Compound  Symmetry  Theory  Permittivity at 633 nm (ε2)
Y3PtHf3Sn2  P-62m  ML-r2SCAN  16.5
ordered Sr0.5Ca0.5Rh2Si  P-6m2  ML-r2SCAN  14.5
CNTi3  P312  ML-r2SCAN  17.9
Ba2Pt5Si  I4mm  ML-r2SCAN  18.3
MnNiP2Sc  I-4m2  ML-r2SCAN  18.4
BaIrP2Pt  I-4m2  ML-r2SCAN  7.8
Mn5Nb6Zr  Cmmm  ML-r2SCAN  29.9
LaCu5  F-43m  ML-r2SCAN  19.2
Al4Cu3Ru  P4/mmm  ML-r2SCAN  24.0
La6CuIn5  Cmmm  ML-r2SCAN  22.0
AgC2Hf2NTi3  Imma  ML-r2SCAN  16.0
Ga3GePt12  P4/mmm  ML-r2SCAN  41.9
GaGeMn4  P-6  ML-r2SCAN  19.2
Ba2NiRhLa4  Amm2  ML-r²SCAN+rVV10  15.0
Zr4Ga2Si9Ni3P14  Cmc21  ML-r2SCAN  17.6
AgBa2Pd6Si  C2/m  ML-r2SCAN  19.0